LaSrAgAl (F-43m); ML-DFT-r2SCAN; fraction of daylight transmitted by a 10-nm-thick film 28 %
MgGeP (R-3m); ML-DFT-r2SCAN; fraction of daylight transmitted by a 10-nm-thick film 61 %
ZrZn5NiIr2 (P-42m); ML-DFT-r2SCAN; fraction of daylight transmitted by a 10-nm-thick film 22 %
Zn3Pt4Bi2 (C2/m); ML-r²SCAN+rVV10; fraction of daylight transmitted by a 10-nm-thick film 24 %
Ti4Pt5Al (P4/mmm); ML-DFT-r2SCAN; fraction of daylight transmitted by a 10-nm-thick film 24 %
La5IrIn4 (P4/mmm); ML-DFT-r2SCAN; fraction of daylight transmitted by a 10-nm-thick film 23 %
SrScZn2Ga2 (P-3m1); ML-DFT-r2SCAN; fraction of daylight transmitted by a 10-nm-thick film 26 %
MgCuAuGa (Pc); ML-DFT-r2SCAN; fraction of daylight transmitted by a 10-nm-thick film 20 %
La4GePSe2 (Pnma); ML-DFT-r2SCAN; fraction of daylight transmitted by a 10-nm-thick film 54 %
Zr2PtGa (P2_1/m); ML-DFT-r2SCAN; fraction of daylight transmitted by a 10-nm-thick film 28 %
La5Y3P8 (R-3m); ML-r²SCAN+rVV10; fraction of daylight transmitted by a 10-nm-thick film 46 %
Ca2PtAl3 (P6_3/mmc); ML-DFT-r2SCAN; fraction of daylight transmitted by a 10-nm-thick film 24 %
Ca4AuC2P (P-3m1); ML-DFT-r2SCAN; fraction of daylight transmitted by a 10-nm-thick film 47 %
Y2MgGe3Zr4 (P-4m2); ML-DFT-r2SCAN; fraction of daylight transmitted by a 10-nm-thick film 27 %
La2Ru5Ga9 (I4/mmm); ML-DFT-r2SCAN; fraction of daylight transmitted by a 10-nm-thick film 22 %
LaNbSn3 (P63/mmc); ML-DFT-r2SCAN; fraction of daylight transmitted by a 10-nm-thick film 17 %
Ca3Pt7Cu2 (R3m); ML-DFT-r2SCAN; fraction of daylight transmitted by a 10-nm-thick film 23 %
RhNi4Pt (Cmmm); ML-DFT-r2SCAN; fraction of daylight transmitted by a 10-nm-thick film 17 %
Y4RhPtSn2 (P-6m2); ML-DFT-r2SCAN; fraction of daylight transmitted by a 10-nm-thick film 34 %
Al3Ni2Ag2Pd2 (Pm); ML-DFT-r2SCAN; fraction of daylight transmitted by a 10-nm-thick film 33 %
Sr5V2Ga10Pd5Rh3 (Fmmm); ML-DFT-r2SCAN; fraction of daylight transmitted by a 10-nm-thick film 29 %
La2Cu3Al (Fmmm); ML-DFT-r2SCAN; fraction of daylight transmitted by a 10-nm-thick film 41 %
Mg3RuNb2Ge3 (P-62m); ML-DFT-r2SCAN; fraction of daylight transmitted by a 10-nm-thick film 24 %
Ba5SrMg6 (Immm); ML-DFT-r2SCAN; fraction of daylight transmitted by a 10-nm-thick film 34 %